Values estimated by a neural network (not calculations):

Within ML-r2SCAN meta-GGA, rhombohedral LaWTeN2 [R3m] is found to have an elastic stiffness constant C13 of 50 GPa.